ML estimates for possibly hypothetical materials (not calculations).

the titanium tin oxide TiSn3O8 (P2/m, monoclinic) was studied in ML-DD-r²SCANH with spin-orbit coupling, where its predicted band gap equals 4.38 eV.

Within ML-HSE06, the magnesium nickel arsenide MgNi5As4 (I41/a, tetragonal) is found to have a predicted band gap of 0.00 eV.

MoMg7TeP12 (P-3) was studied in ML-HSE06, where its predicted band gap equals 0.72 eV.

Mg6AlB3O12 (Pnnm, orthorhombic) was studied in ML-HSE06, where its predicted band gap equals 7.34 eV.

Within ML-GW (G0W0 from r²SCAN), the barium zirconium selenide Ba2ZrSe4 (I4/mmm, tetragonal) is found to have a predicted band gap of 1.27 eV.

the cesium rhenium selenide Cs4Re6Se13 (C2/c, monoclinic) was studied in ML-HSE06, where its predicted band gap equals 1.86 eV.

Ni3Te2S (Imm2, orthorhombic) was studied in ML-HSE06, where its predicted band gap equals 0.00 eV.

YGeAsO6 (P312, trigonal) was studied in ML-HSE06, where its predicted band gap equals 5.91 eV.